All results below come from a machine-learned surrogate that estimates what the named method would give; none is a calculation or measurement. Some random noise has been added.

Within ML-r²SCAN+rVV10, the work of separation (relaxed, with the impurity staying on whichever surface gives the lower energy) for Ni(001) in contact with MgO(001) (rock salt type) across an interface containing a sheet density of 1.4e15 Cl atoms per cm² (remark: this method failed a lab check: a work of adhesion's change between two substrates) comes to 0.7 J/m2.
With exchange and correlation described by ML-r²SCAN, the relaxed separation energy per unit area for the interface between Fe(110) and B-terminated TiB2(0001) (aluminium diboride type) containing C at a coverage of 1/4 ML (remark: not checked against measurements) is about 5.1 J/m2.
For the Co(0001)/ScPO4(100) (zircon type) boundary decorated with Mn at 2.6 atoms per nm² (remark: not checked against measurements), the work of separation (relaxed separated slabs minus the joined interface, per unit area, with the impurity on its preferred side) expected from ML-r²SCAN is 0.6 J/m2.
In this work, the interfacial work of separation (both surfaces relaxed, impurity retained by the one that binds it more strongly) for Sb(0001) on NiSi(111) (MnP type) with C at 0.43 monolayer coverage trapped beneath the film (remark: this method has passed no lab check, and failed one on pairs that react) at the ML-r²SCAN+rVV10 level is 0.7 J/m2.
The ML-r²SCAN data give the relaxed separation work (lower of the values for leaving the impurity on the film or on the substrate) for the Nb(110)-on-Ta-terminated Ta2B(001) (CuAl2 type) interface carrying an amount of Mg equivalent to 0.56 ML (remark: not checked against measurements) as 1.96 J/m2.
ML-r²SCAN | the V(110)/ZrO2(110) (polar orthorhombic hafnia structure) boundary decorated with Cr at a dose of 4.0e14 cm^-2 (remark: not checked against measurements) | relaxed work of adhesion | about 2.18 J/m2
The ML-r²SCAN data give the relaxed work of separation for Al(111) on YB6(111) (calcium hexaboride type) with 10.4 atoms/nm² of Si where the two meet (remark: not checked against measurements) as about 1.5 J/m2.
In the ML-r²SCAN description of an interface holding an amount of S equivalent to 0.38 ML between Ga(010) and WSi2(101) (molybdenum disilicide type) (remark: not checked against measurements), the impurity-modified work of separation is about 1.19 J/m2.
The predicted relaxed work of adhesion for a layer of Nb(110) on a substrate of HfN(110) (rock salt type) with an amount of F equivalent to 0.82 ML sandwiched between them (remark: this method has passed no lab check, and failed one on pairs that react), using ML-r²SCAN+rVV10, is 0.60 J/m2.
Note that the ML-r²SCAN+rVV10 work of adhesion (energy per area to part the interface into relaxed surfaces, leaving the impurity where the energy is lower) for an interface holding S at a coverage of 0.58 ML between Pt(111) and IrO2(110) (rutile type) (remark: this method has passed no lab check, and failed one on pairs that react) is 1.2 J/m2.
Based on ML-r²SCAN+rVV10, the relaxed adhesion energy (work per area to split the interface, minimized over which surface keeps the impurity) for Sn(100) in contact with YF3(010) (β-YF3 type) across an interface containing 0.75 ML of S (remark: this method failed a lab check: a work of adhesion's change between two substrates) is estimated at 0.4 J/m2.
If you need the work of separation (relaxed, with the impurity staying on whichever surface gives the lower energy) for Co(0001) in contact with Ta2O5(100) (B-type pentoxide type) across an interface containing S at 2.5 atoms per nm² (remark: not checked against measurements), ML-r²SCAN gives 0.2 J/m2.
For Co(0001) on N-terminated MoN(11-20) (δ-MoN type) with 2.7 atoms/nm² of H where the two meet (remark: not checked against measurements), we find the ML-r²SCAN work of separation after relaxation to be 2.35 J/m2.
If ML-r²SCAN+rVV10 is used for Cu(111) on MoO2(-101) (tugarinovite type) with F at a dose of 7.4e14 cm^-2 trapped beneath the film (remark: this method has passed no lab check, and failed one on pairs that react), the resulting interfacial work of separation (both surfaces relaxed, impurity retained by the one that binds it more strongly) is about 2.2 J/m2.
With the ML-r²SCAN functional, the work of separation (relaxed, with the impurity staying on whichever surface gives the lower energy) for Ag(111) on W-terminated WC(0001) (tungsten carbide type) with O at a coverage of 3/4 ML where the two meet (remark: not checked against measurements) works out to about 0.6 J/m2.
If ML-r²SCAN+rVV10 is used for Nb(110) deposited over 12.0 Al atoms per square nanometre on LiYF4(101) (scheelite type) (remark: this method failed a lab check: a work of adhesion's change between two substrates), the resulting interfacial work of separation is 0.9 J/m2.
